TbGaP [Pnma] by ML-r²SCAN -> ωp 3.83 eV
Y2Co5Ge4 [Fmmm, No. 69] by ML-r²SCAN -> ωp 2.44 eV
AuPt6Bi6 [C2, No. 5] by ML-r2SCAN+rVV10 -> ωp 3.59 eV
AgBi4Te8 [C2/m] by ML-r²SCAN -> ωp 2.39 eV
Ca6MgRu2 [Immm, No. 71] by ML-r²SCAN -> ωp 2.19 eV
FeCo4Ni4 [P-3m1] by ML-r²SCAN -> ωp 6.55 eV
Ca2ScHfSb4 [P2/m, No. 10] by ML-r2SCAN+rVV10 -> ωp 2.92 eV
YTiB4 [F-43m, No. 216] by ML-r²SCAN -> ωp 4.51 eV
HfV6Bi4 [P-6m2, No. 187] by ML-r²SCAN -> ωp 1.63 eV
Hf2In3Pd3 [Cmme, No. 67] by ML-r²SCAN -> ωp 3.47 eV
MgTaOs2 [Fm-3m, No. 225] by ML-r²SCAN -> ωp 5.97 eV
scandium monoselenide [P63/mmc, No. 194] by an ML model of the bands' velocities (r2SCAN, with PBEsol's spin-orbit correction) -> Drude plasma frequency calculated with r2SCAN 3.05 eV
Al5V14As7Se15 [C2/m, No. 12] by ML-r2SCAN+rVV10 -> ωp 0.71 eV
Ca2Rh2Ga3 [C2/m, No. 12] by ML-r2SCAN, from the Fermi surface -> direction-averaged plasma frequency 3.90 eV
Ca3NbAlAs2RuPt [I-4m2, No. 119] by ML-r²SCAN -> ωp 2.05 eV
LaSc4Zn5 [P4/mmm, No. 123] by ML-r²SCAN -> ωp 3.56 eV
Pd5SbBi [P4/mmm] by ML-r²SCAN -> ωp 4.89 eV
YMg14Al [Amm2, No. 38] by ML-r²SCAN -> ωp 4.30 eV
Zn5Fe5F12 [P63/mmc] by ML-r²SCAN -> ωp 1.89 eV
Ti2AsPo2 [R-3m] by ML-r2SCAN+rVV10 -> ωp 2.96 eV
Ca2Sc8Ag5Pt5 [P-3, No. 147] by ML-r²SCAN -> ωp 2.40 eV
BiNi2Se3 [P-3m1, No. 164] by ML-r²SCAN -> ωp 3.30 eV
Ag6CrF12 [R-3] by ML-r²SCAN -> ωp 0.58 eV
Sc5HfAl3 [P63/mcm, No. 193] by ML-r²SCAN -> ωp 2.36 eV
PdTi8Ge4Te8 [R-3m] by ML-r²SCAN -> ωp 2.09 eV
La5Ga2As2 [Cmce, No. 64] by ML-r2SCAN+rVV10 -> ωp 1.45 eV
ZnGa2Sn2 [P4/mbm, No. 127] by ML-r²SCAN -> ωp 7.78 eV
Zn3YFe2O8 [P-3m1, No. 164] by ML-r2SCAN+U -> ωp 1.01 eV
Sr8Co4Fe4O23 [C2/c, No. 15] by ML-r2SCAN+U -> ωp 1.48 eV
Nb8SiBi11Sb2 [Pmmn, No. 59] by ML-r2SCAN+rVV10 -> ωp 2.42 eV
Sr8IrPd2 [C2/m, No. 12] by ML-r2SCAN+rVV10 -> ωp 2.16 eV
ScMn6Ge6 [P6/mmm, No. 191] by ML-r²SCAN -> ωp 2.06 eV